Formula & Symmetry & Case & Functional & Remark & Result \\
\hline
NaLiTe & Pnma & - & ML-r²SCAN+rVV10, without spin-orbit coupling, over all directions & - & mean electron effective mass 0.262 m_e \\
rhombohedral bismuth & R-3m & dilute Co impurity & ML-r²SCAN+rVV10 & - & heat of solution from its element 2.28 eV \\
cubic barium hexafluorogermanate & Fm-3m & - & ML-r²SCAN & - & mean electron effective mass 0.67 m_e \\
Co4Ni3Ag & Amm2 & - & ML-r²SCAN & - & bulk modulus 190 GPa \\
Sr4MgRh & P-1 & - & ML-r²SCAN & - & estimated band gap 0.00 eV \\
Co & P63/mmc & dilute S solute & ML-r²SCAN & - & heat of solution from its element 0.60 eV \\
orthorhombic Ba3GaS4Cl & Pnma & for T = 300 K & ML-r²SCAN+rVV10 & - & isotopically pure lattice thermal conductivity 0.82 W/(m K) \\
orthorhombic KNaHCl & Pnna & for T = 300 K & ML-r²SCAN+rVV10 & - & isotopically pure lattice thermal conductivity 1.58 W/(m K) \\
hexagonal AgCs3 & P63/mmc & (0001) surface plane & ML-r²SCAN & - & work function 1.95 eV \\
LaZn/3C-SiC(100) & - & - & ML-r²SCAN with HSE06 band edges & this method failed a lab check & electron barrier 0.44 eV \\
C8H10O5 & P21 & Sn on H's site & ML-HSE & further charges may be stable & transition level above valence band (0/-1) 3.37 eV \\
single-layer MoSe2 covered by a-Al0.5Ti0.5O1.5N0.17 & - & - & ML-r²SCAN with hybrid band edges & a learned potential made the glass; this method failed a lab check & electron barrier 0.52 eV \\
orthorhombic SrRhO2 & Cmcm & - & ML-r²SCAN & - & plasma frequency 2.90 eV \\
rhombohedral Ca3SnTe4 & R-3m & neutral vacancy on the Te sublattice (VTe), Te-rich & ML-r²SCAN+rVV10 & - & formation energy 3.69 eV \\
crystalline W3ScN4 on amorphous HfO2 & - & - & ML-r²SCAN & a learned potential made the glass & unrelaxed work of separation 2.18 J/m² \\
orthorhombic TiNiRuPt & Pmmm & - & ML-r²SCAN & - & bulk modulus 246 GPa \\